Ga6BO6N3 [Cmcm] by ML-r2SCAN shifted to the HSE06 gap → refractive index n (λ = 589 nm) 2.0
NiMnSeO₆ [C2/c, #15] by ML-r2SCAN+U → widest phononic band gap 14 cm^-1